Surrogate-model predictions

compound & functional & remark & work of separation [J/m²] \\
\hline
C40-structured TaSi$_{2}$(10$\bar{1}$1) covered by Ag(111) & ML-estimated r²SCAN+rVV10 & this method has passed no lab check, and failed one on pairs that react & 2.29 \\
Mo$_{2}$C(010) [Pbcn]/MgAu(111) [Pm$\bar{3}$m] junction & ML-estimated r²SCAN+rVV10 & - & 2.8 \\
SrNbO$_{3}$(101) [Pnma]/Cu$_{3}$NbSe$_{4}$(100) [P$\bar{4}$3m] junction & ML-estimated r²SCAN+rVV10 & this method failed a lab check: work of separation & 1.56 \\
Fm-3m Co2FeAl(111) on P213 ZrOS(100) & ML-estimated r²SCAN+rVV10 & this method failed a lab check: work of separation & 2.34 \\
PrMg(100) [Pm$\bar{3}$m]/ZrIr$_{3}$(111) [Pm$\bar{3}$m] junction & ML-estimated r²SCAN+rVV10 & - & 3.46 \\
Li(110) [Im$\bar{3}$m]/Dy(0001) [P6$_{3}$/mmc] junction & ML-estimated r²SCAN+rVV10 & - & 1.4 \\
δ-MoN-structured MoN(0001) covered by Li(110) & ML-estimated r²SCAN+rVV10 & this method has passed no lab check, and failed one on pairs that react & 3.32 \\
As$_{2}$Se$_{3}$(010) [P2$_{1}$/c]/BaZrO$_{3}$(100) [Pm$\bar{3}$m] junction & ML-estimated r²SCAN+rVV10 & - & 0.46 \\
ZrMo$_{2}$(100) [Fd$\bar{3}$m]/CuAl(001) [C2/m] junction & ML-estimated r²SCAN+rVV10 & - & 3.75 \\
Pm-3m VRh3(111) on P6/mmm LaZn5(0001) & ML-estimated r²SCAN+rVV10 & - & 4.09 \\
NbGa$_{3}$(001) [I4/mmm]/Cu$_{2}$HgSiS$_{4}$(010) [Pmn2$_{1}$] junction & ML-estimated r²SCAN+rVV10 & this method failed a lab check: work of separation & 1.23 \\
TbN(100) [Fm$\bar{3}$m]/Cu$_{2}$CdSnS$_{4}$(001) [I$\bar{4}$2m] junction & ML-estimated r²SCAN+rVV10 & - & 0.98 \\
In(001) [I4/mmm]/ZnGa$_{2}$S$_{4}$(100) [I$\bar{4}$] junction & ML-estimated r²SCAN+rVV10 & this method failed a lab check: work of separation & 0.65 \\
AlTi$_{4}$N$_{3}$(0001) [P6$_{3}$/mmc]/NiAl(110) [Pm$\bar{3}$m] junction & ML-estimated r²SCAN+rVV10 & - & 4.51 \\
P63/mmc C(0001) on P-62m Pd2Ge(10-10) & ML-estimated r²SCAN+rVV10 & - & 0.58 \\
PdCoO$_{2}$(0001) [R$\bar{3}$m]/YOF(01$\bar{1}$2) [R$\bar{3}$m] junction & ML-estimated r²SCAN+rVV10 & this method failed a lab check: work of separation & 1.56 \\
SrSn(111) [Cmcm]/Sm(0001) [P6$_{3}$/mmc] junction & ML-estimated r²SCAN+rVV10 & - & 1.47 \\
FeB(110) [Pnma]/MgRh$_{2}$O$_{4}$(110) [Fd$\bar{3}$m] junction & ML-estimated r²SCAN+rVV10 & this method failed a lab check: work of separation & 3.23 \\
I-42d CdSnAs2(110) on P21/c NdSe2(100) & ML-estimated r²SCAN+rVV10 & - & 0.55 \\
PtAl(110) [P2$_{1}$3]/AlAsO$_{4}$(01$\bar{1}$2) [P3$_{1}$21] junction & ML-estimated r²SCAN+rVV10 & this method failed a lab check: work of separation & 1.93 \\
Mg(10$\bar{1}$0) [P6$_{3}$/mmc]/Ba$_{2}$ZnN$_{2}$(101) [I4/mmm] junction & ML-estimated r²SCAN+rVV10 & this method failed a lab check: work of separation & 0.73 \\
CuAl2-structured Ta$_{2}$B(101) covered by Ru(0001) & ML-estimated r²SCAN+rVV10 & this method has passed no lab check, and failed one on pairs that react & 5.32 \\
HgIn(11$\bar{2}$0) [R$\bar{3}$m]/TiO$_{2}$(100) [P4$_{2}$/mnm] junction & ML-estimated r²SCAN+rVV10 & this method failed a lab check: work of separation & 0.65 \\
BaPd(010) [Cmcm]/LaNi$_{2}$(110) [Fd$\bar{3}$m] junction & ML-estimated r²SCAN+rVV10 & - & 1.07 \\
scheelite-structured BaWO$_{4}$(001) covered by Ta(110) & ML-estimated r²SCAN+rVV10 & this method failed a lab check: a work of adhesion's change between two substrates & 1.68 \\
Fd-3m Bi2Ru2O7(110) on Fm-3m Cu(110) & ML-estimated r²SCAN+rVV10 & - & 2.21 \\
PtSn$_{2}$(111) [Fm$\bar{3}$m]/BaMoO$_{3}$(100) [Pm$\bar{3}$m] junction & ML-estimated r²SCAN+rVV10 & - & 1.06 \\
RuAl(111) [Pm$\bar{3}$m]/Zn(10$\bar{1}$0) [P6$_{3}$/mmc] junction & ML-estimated r²SCAN+rVV10 & - & 3.86 \\
FeSi-structured RhSi(110) covered by Rh(001) & ML-estimated r²SCAN+rVV10 & this method has passed no lab check, and failed one on pairs that react & 4.35 \\
ZrO$_{2}$($\bar{1}$11) (baddeleyite type) covered by Be(0001) & ML-estimated r²SCAN+rVV10 & this method failed a lab check: a work of adhesion's change between two substrates & 1.21 \\
TaIr$_{3}$(110) [Pm$\bar{3}$m]/Si(110) [Fd$\bar{3}$m] junction & ML-estimated r²SCAN+rVV10 & this method failed a lab check: work of separation & 5.06 \\
HfO$_{2}$(100) (polar orthorhombic hafnia type) covered by Pb(001) & ML-estimated r²SCAN+rVV10 & this method failed a lab check: a work of adhesion's change between two substrates & 0.45 \\